Estimates for ideal, clean interfaces

[surrogate r²SCAN+rVV10] Fm-3m Ag(110) on top of Fm-3m TaC(100): separation work = 1.58 J m-2
[surrogate r²SCAN+rVV10] Pm-3m BaSnO3(110) on P2/c ScTaO4(110): separation work = 1.94 J m-2
[surrogate r²SCAN+rVV10] Im-3m W(100) on top of Pnma TcP3(100) (remark: this method failed a lab check: work of separation): separation work = 4.33 J m-2
[surrogate r²SCAN+rVV10] P6/mmm AlB2(10-12) on I4/mmm Y2BiO2(101): separation work = 1.45 J m-2
[surrogate r²SCAN+rVV10] P4/nmm BiOBr(001) on Fd-3m ZnAl2O4(100): separation work = 0.84 J m-2
[surrogate r²SCAN+rVV10] Mo(110) bonded to Mo5Si3(101) (remark: this method has passed no lab check, and failed one on pairs that react): ideal work of separation (W_sep) = 4.67 J m-2
[surrogate r²SCAN+rVV10] Cmcm FeAl6(001) on top of Fd-3m Si(111) (remark: this method failed a lab check: work of separation): separation work = 2.56 J m-2
[surrogate r²SCAN+rVV10] Pbam Pb3O4(100) on top of R-3m NaTlO2(10-14): separation work = 0.67 J m-2
[surrogate r²SCAN+rVV10] Fd-3m LaNi2(100) on top of P21/c TaON(100) (remark: this method failed a lab check: work of separation): separation work = 2.01 J m-2
[surrogate r²SCAN+rVV10] CoAl(110) bonded to Al2SiO5(101) (remark: this method failed a lab check: a work of adhesion's change between two substrates): ideal work of separation (W_sep) = 0.96 J m-2
[surrogate r²SCAN+rVV10] Fm-3m Cu(100) on top of P63/mcm Ti5Si3(10-11): separation work = 3.28 J m-2
[surrogate r²SCAN+rVV10] Pm-3m LaB6(111) on top of Fm-3m NdSe(100): separation work = 1.24 J m-2
[surrogate r²SCAN+rVV10] Fm-3m Co(111) on top of P-1 CaGe2O5(010) (remark: this method failed a lab check: work of separation): separation work = 1.44 J m-2
[surrogate r²SCAN+rVV10] V(110) bonded to Mo-terminated MoB2(0001) (remark: this method has passed no lab check, and failed one on pairs that react): ideal work of separation (W_sep) = 5.1 J m-2
[surrogate r²SCAN+rVV10] Pna21 ZnSiN2(010) on top of R-3m CaCN2(01-12): separation work = 1.28 J m-2
[surrogate r²SCAN+rVV10] P-6m2 MoP(10-11) on I41md NbP(001): separation work = 4.28 J m-2